Approximate values from a learned model for possibly hypothetical materials:

When Ca₂IrSi (R3m) is calculated with ML-r²SCAN+rVV10, the states at the Fermi level is 0.74 per eV per atom.
We ran ML-DFT (r2SCAN) on Ca6Ni2N (P4/mbm) and found that its states at the Fermi level is 0.486 per eV per atom.
We ran ML-DFT (r2SCAN) on Ti6SiSb2 (P-62m) and found that its states at the Fermi level is 0.402 per eV per atom.
We ran ML-DFT (r2SCAN) on Cu₆Ni₅Ga (P-1) and found that its states at the Fermi level is 0.550 per eV per atom.
We ran ML-DFT (r2SCAN) on Nb₁₈CuNi₆Sn₃Ir₄ (P-31m) and found that its states at the Fermi level is 0.72 per eV per atom.
When Ca3NiLa3Sn2 (P2/m) is calculated with ML-DFT (r2SCAN), the states at the Fermi level is 0.433 per eV per atom.
We ran ML-DFT (r2SCAN) on VSn (Pnma) and found that its states at the Fermi level is 0.357 per eV per atom.
We ran ML-DFT (r2SCAN) on Sc₃Mg₅Ag₂ (P4/mbm) and found that its states at the Fermi level is 0.71 per eV per atom.
When Hf₄Zr₃Ta₃Al₃Ge₂C₃ (P4mm) is calculated with ML-DFT (r2SCAN), the states at the Fermi level is 0.344 per eV per atom.
When CaGe₆SiCu₃ (P-6m2) is calculated with ML-DFT (r2SCAN), the states at the Fermi level is 0.269 per eV per atom.
When La₂Pd₃MgSn₄ (P-4m2) is calculated with ML-DFT (r2SCAN), the states at the Fermi level is 0.396 per eV per atom.
When TiPtO₄ (Cmmm) is calculated with ML-r²SCAN+U, the states at the Fermi level is 0.0321 per eV per atom.